Estimates for ideal, clean interfaces

At the ML-r²SCAN+rVV10 level, Fm-3m HoTe(100) on P63/mmc Hf(0001) shows a work per unit area to separate the interface into two free surfaces of 2 J m⁻².